# Learned estimates of DFT results for materials that may not exist (not calculations)

Formula & Functional & Remark & Formation energy per atom (E_form) [eV atom⁻¹] \\
\hline
amorphous aluminum silicon phosphorus oxide (Al0.65Si0.18P0.17O1.76) & ML-r²SCAN+rVV10 & a learned potential made the glass & -3.00 \\
amorphous tin gallium zirconium oxide (Sn0.59Ga0.27Zr0.14O1.865) & ML-r²SCAN+rVV10 & a learned potential made the glass & -2.07 \\
Cr-Co-B glass (29 at.% Co and 13 at.% B, balance Cr) & ML-r²SCAN & a learned potential made the glass & 0.29 \\
amorphous B51Si49 oxynitride with 73% N & ML-r²SCAN+rVV10 & a learned potential made the glass & -1.40 \\
amorphous Si-Hf-O (cation ratio Si:Hf = 66:34) & ML-r²SCAN+rVV10 & a learned potential made the glass & -3.17 \\
amorphous Ge/Zr-doped SiO2 (7 cation % Ge and 7 cation % Zr) & ML-r²SCAN+rVV10 & a learned potential made the glass & -2.92 \\
amorphous silicon tin hafnium indium oxide (Si0.52Sn0.2Hf0.16In0.12O1.94) & ML-r²SCAN+rVV10 & a learned potential made the glass & -2.66 \\
amorphous Si54Ba38Ni8 oxide & ML-r²SCAN+rVV10 & a learned potential made the glass & -3.09 \\
amorphous Ge32Se38Te30 & ML-r²SCAN+rVV10 & a learned potential made the glass & -0.08 \\
amorphous ZrSiON (33 at.% Zr, 6.3 at.% Si, 24.9 at.% O and 35.8 at.% N) & ML-r²SCAN+rVV10 & a learned potential made the glass & -2.35 \\
amorphous GeSiON (36.5 at.% Ge, 1.9 at.% Si, 30.8 at.% O and 30.8 at.% N) & ML-r²SCAN+rVV10 & a learned potential made the glass & -0.98 \\
amorphous Ga-doped Al2O3 (18 cation % Ga) & ML-r²SCAN+rVV10 & a learned potential made the glass & -2.99 \\